Surrogate-model predictions

{"compound": "Nb-ended NbB₂(0001)–Ag(111) interface", "method": "ML-r²SCAN+rVV10", "remark": "this method has passed no lab check, and failed one on pairs that react", "work of separation [J/m^2]": 3.29}